Estimates from a network trained on simulations for real and hypothetical materials.

With ML-r²SCAN, we obtain for CrNiIn [I4mm] a plasma frequency ω_p of 3.74 eV.